Neural-network predictions for known or invented materials (not first-principles results)

At the ML-r2SCAN meta-GGA level, tetragonal yttrium terbium gold silicide (Y2TbAu4Si3) (space group P-4m2) (remark: probably metallic, and in good metals electrons carry most of the heat) shows an amorphous limit of the lattice thermal conductivity of 0.621 W/m-K.
According to ML-HSE06 hybrid DFT, LiMgTaO4 (space group P4122) has a Δn of 0.028.
According to ML-r2SCAN with HSE06 band edges, interstitial Ba in BaB4Se7 (space group Pmn21) (in the growth that favours it most) (remark: further charges may be stable) has a formation energy at the VBM for charge state +1 of 5.29 eV.
According to ML-r2SCAN+rVV10, monoclinic titanium tin tungsten oxide (TiSnWO7) (space group Cm) has an elastic modulus c12 of 99 GPa.